Ti4Ni2C (Fd-3m, #227) by ML-r²SCAN => vib. free energy (600 K) -95 meV atom⁻¹
beta-BaAlF5 by ML-r²SCAN => vib. free energy (600 K) -80 meV atom⁻¹
CsSbBrF3 (Pnma, #62) by ML-r²SCAN => vib. free energy (600 K) -192 meV atom⁻¹
RuGa (P2_13, #198) by ML-r²SCAN => vib. free energy (600 K) -142 meV atom⁻¹
Pd2Ga3 (P-3m1, #164) by ML-r²SCAN => vib. free energy (600 K) -184 meV atom⁻¹
Y2MoO6 (P2/c, #13) by ML-r²SCAN => vib. free energy (600 K) -42 meV atom⁻¹
RbNaCoMnSe3 (C2/c) by ML-r2SCAN+rVV10 => vib. free energy (600 K) -202 meV atom⁻¹
Sr3NiPt2O9 (P6_3/mmc, #194) by ML-r²SCAN => vib. free energy (600 K) -85 meV atom⁻¹
Co2TeS3 (C2/m, #12) by ML-r²SCAN => vib. free energy (600 K) -117 meV atom⁻¹
W3SiS8 (P-6m2, #187) by ML-r2SCAN+rVV10 => vib. free energy (600 K) -73 meV atom⁻¹
ZnInAlSe4 (I-4) by ML-r2SCAN+rVV10 => vib. free energy (600 K) -168 meV atom⁻¹
Cs2Sc3Ta3Co6Bi4Sb4 (P-1, #2) by ML-r²SCAN => vib. free energy (600 K) -187 meV atom⁻¹